Task: estimate the ML-r²SCAN+rVV10 result for amorphous Al-Si-Zn-O (cation ratio Al:Si:Zn = 52:39:9) (remark: a learned potential made the glass).
Answer: energy of formation -2.97 eV atom⁻¹

Q: What does ML-r²SCAN+rVV10 give for amorphous Sn-Ge-Ga-W-O (cation ratio Sn:Ge:Ga:W = 42:25:17:16) (remark: a learned potential made the glass)?
A: The energy of formation is -1.83 eV atom⁻¹.

Task: estimate the ML-r²SCAN+rVV10 result for amorphous La-Al-Si-B-O (cation ratio La:Al:Si:B = 48:28:16:8) (remark: a learned potential made the glass).
Answer: energy of formation -3.44 eV atom⁻¹

Q: What does ML-r²SCAN+rVV10 give for amorphous La-doped TiO<sub>2</sub> (24 cation % La) (remark: a learned potential made the glass)?
A: The energy of formation is -3.47 eV atom⁻¹.

Q: What does ML-r²SCAN+rVV10 give for amorphous In55Zn20Sn15Al10 oxide (remark: a learned potential made the glass)?
A: The energy of formation is -1.88 eV atom⁻¹.

Q: What does ML-r²SCAN+rVV10 give for amorphous Si49Y42B9 oxide (remark: a learned potential made the glass)?
A: The energy of formation is -3.33 eV atom⁻¹.

Q: What does ML-r²SCAN+rVV10 give for amorphous In-Sn-Al-O (cation ratio In:Sn:Al = 73:15:12) (remark: a learned potential made the glass)?
A: The energy of formation is -1.94 eV atom⁻¹.

Q: What does ML-DFT (r2SCAN) give for amorphous Cu76Mo24 (remark: a learned potential made the glass)?
A: The energy of formation is 0.25 eV atom⁻¹.

Task: estimate the ML-r²SCAN+rVV10 result for amorphous Si<sub>27.3</sub>B<sub>6.4</sub>Al<sub>6.4</sub>O<sub>31.7</sub>N<sub>28.1</sub> (remark: a learned potential made the glass).
Answer: energy of formation -1.96 eV atom⁻¹

Task: estimate the ML-r²SCAN+rVV10 result for amorphous In-Ga-Si-Sn-O (cation ratio In:Ga:Si:Sn = 37:24:23:16) (remark: a learned potential made the glass).
Answer: energy of formation -2.11 eV atom⁻¹

Task: estimate the ML-r²SCAN+rVV10 result for amorphous As13Se21Ag31S35 (remark: a learned potential made the glass).
Answer: energy of formation -0.03 eV atom⁻¹

Q: What does ML-r²SCAN+rVV10 give for amorphous Au73B27 oxynitride with 14% N (remark: a learned potential made the glass)?
A: The energy of formation is -1.01 eV atom⁻¹.

Task: estimate the ML-r²SCAN+rVV10 result for amorphous Zn89Ti11 oxide (remark: a learned potential made the glass).
Answer: energy of formation -1.80 eV atom⁻¹

Q: What does ML-r²SCAN+rVV10 give for amorphous Al<sub>29.8</sub>Hf<sub>12.8</sub>O<sub>32.2</sub>N<sub>25.3</sub> (remark: a learned potential made the glass)?
A: The energy of formation is -2.48 eV atom⁻¹.

Q: What does ML-r²SCAN+rVV10 give for amorphous Si58Y28Al14 oxide (remark: a learned potential made the glass)?
A: The energy of formation is -3.25 eV atom⁻¹.

Task: estimate the ML-r²SCAN+rVV10 result for amorphous B64Cu26Te10 oxide (remark: a learned potential made the glass).
Answer: energy of formation -2.09 eV atom⁻¹